Crystal, Theory, Remark, Threshold-voltage change (ΔVTH) [V]
a-SiO2/a-HfO2 interface with Sc–Ca oxide interlayer (cation ratio 75:25), ML-DFT-r2SCAN, a learned potential made the glass; this method failed a lab check; the HfO2 is largely crystalline, -0.333
a-SiO2/a-HfO2 interface with Tb–Eu oxide interlayer (cation ratio 75:25), ML-DFT-r2SCAN, a learned potential made the glass; this method failed a lab check; the HfO2 is largely crystalline, -0.424
"amorphous SiO2/HfO2 with a mixed-oxide dipole layer (50% Al, 50% Sc, 3.6×10¹⁴ cations/cm²)", ML-DFT-r2SCAN, a learned potential made the glass; this method failed a lab check; the HfO2 is largely crystalline, -0.018
amorphous SiO2/HfO2 with an oxide layer of 50% Al and 50% Ta, ML-DFT-r2SCAN, a learned potential made the glass; this method failed a lab check; the HfO2 is largely crystalline, 0.065
amorphous SiO2/HfO2 with an oxide layer of 50% Th and 50% Ga, ML-DFT-r2SCAN, a learned potential made the glass; this method failed a lab check; the HfO2 is largely crystalline, -0.142
"amorphous SiO2/HfO2 with a mixed-oxide dipole layer (50% Li, 50% Sc, 10.9×10¹⁴ cations/cm²)", ML-DFT-r2SCAN, a learned potential made the glass; this method failed a lab check; the HfO2 is largely crystalline, -0.590
"amorphous SiO2/HfO2 with an oxide layer of Sm, at 10.9×10¹⁴ cations/cm²", ML-DFT-r2SCAN, a learned potential made the glass; this method failed a lab check; the HfO2 is largely crystalline, -0.492
a-SiO2/a-HfO2 interface with Ho–Ce oxide interlayer (cation ratio 75:25), ML-DFT-r2SCAN, a learned potential made the glass; this method failed a lab check; the HfO2 is largely crystalline, -0.411
amorphous SiO2/HfO2 with an oxide layer of 50% Ti and 50% U, ML-DFT-r2SCAN, a learned potential made the glass; this method failed a lab check; the HfO2 is largely crystalline, -0.208
a-SiO2/a-HfO2 interface with Ti–Pa oxide interlayer (cation ratio 75:25), ML-DFT-r2SCAN, a learned potential made the glass; this method failed a lab check; the HfO2 is largely crystalline, -0.118
"amorphous SiO2/HfO2 with a mixed-oxide dipole layer (50% La, 50% Cs, 3.6×10¹⁴ cations/cm²)", ML-DFT-r2SCAN, a learned potential made the glass; this method failed a lab check; the HfO2 is largely crystalline, -1.345
a-SiO2/a-HfO2 interface with U–B oxide interlayer (cation ratio 75:25), ML-DFT-r2SCAN, a learned potential made the glass; this method failed a lab check; the HfO2 is largely crystalline, -0.277